These calculated values have been blurred a little, so none is exact

Calculations on substitutional Hf on the Al sublattice paired with a missing O atom in θ-Al2O3 with approximate HSE06 (remark: at or just beyond a band edge in HSE06) yield a (-1/-3) level measured from the valence band maximum of 6.71 eV.
With approximate HSE06, we obtain for the 1NN complex of F occupying one C site with an interstitial O atom in 4H-SiC (remark: at or just beyond a band edge in HSE06) a transition level for 0/-1 relative to the VBM of 3.35 eV.
With approximate HSE06, we obtain for one F atom in place of a host O atom next to Si substituting for Ga in β-Ga2O3 a neutral binding energy of -0.79 eV.
Calculations on C substituting for Si next to Te in place of one Si atom in c-Si with approximate HSE06 yield an association energy for C_Si(0) + Te_Si(+1) → C_Si–Te_Si(+1) of 0.51 eV.
Calculations on oxygen replacing a nitrogen atom paired with a silicon atom occupying a gallium site in wurtzite GaN with approximate HSE06 yield a binding energy with pair and constituents neutral of -0.18 eV.
With approximate HSE06, we obtain for the first-neighbour pair formed by the F_S substitutional defect and F substituting for S in bulk 2H-MoS2 a +1/0 thermodynamic level (from VBM) of 0.37 eV.
Calculations on the first-neighbour pair formed by H at an interstitial site and the Ga-on-Hf substitution in HfZrO4 (Pc) (an ordered alloy) with approximate HSE06 yield a transition level above valence band (+1/0) of -0.07 eV.
With approximate HSE06, we obtain for a nearest-neighbor pair of an extra, interstitial Li atom and N at an O site in α-quartz SiO2 a binding energy with pair and constituents neutral of 5.15 eV.
Calculations on F substituting for O paired with an O vacancy in monoclinic ZrO2 with approximate HSE06 yield a +1/0 charge-state transition energy above the VBM of 4.14 eV.
Calculations on the nearest-neighbour pair of Nb occupying one Hf site and N substituting for O in baddeleyite-type HfO2 with approximate HSE06 yield a binding energy associated with N_O(-1) + Nb_Hf(0) → N_O–Nb_Hf(-1) of 0.4 eV.
Calculations on a complex of S in place of one C atom and S substituting for C in cubic diamond (C) with approximate HSE06 yield a fixed-charge binding energy (q = 0) of 1.79 eV.
With approximate HSE06, we obtain for the Y_Hf-H_i pair in HfSiO4 (I41/amd) a (0/-2) level measured from the valence band maximum of 5.25 eV.
With approximate HSE06, we obtain for the Sn_Ge-Sn_Ge complex in SiGe, ordered as zinc blende (the real alloy is random) (remark: Sn_Ge–Sn_Ge(0) can rearrange into a lower defect; Sn_Ge(0) can rearrange into a lower defect) a neutral binding energy of 0.23 eV.
With approximate HSE06, we obtain for F on the O sublattice immediately neighbouring a vacancy on the Sr sublattice in tetragonal SrTiO3 (remark: sensitive to the host's soft mode; the perfect host can distort, which the reference lacks; the host may rearrange around v_Sr(0)) a binding energy with pair and constituents neutral of 2.28 eV.
Calculations on As-site Sb with an adjacent As vacancy, q = -1 in AlAs (F-43m) (zinc-blende) with approximate HSE06 yield a migration barrier (in all three dimensions) of 2.65 eV.
Calculations on a single Be atom replacing B directly beside substitutional N on the B site in h-BN (P63/mmc) with approximate HSE06 yield a transition level above valence band (+1/0) of 1.73 eV.
Calculations on a vacancy on the gallium site in zinc-blende GaAs with approximate HSE06 (remark: v_Ga can rearrange into a lower defect) yield a ε(-1/-2) − E_V of 0.88 eV.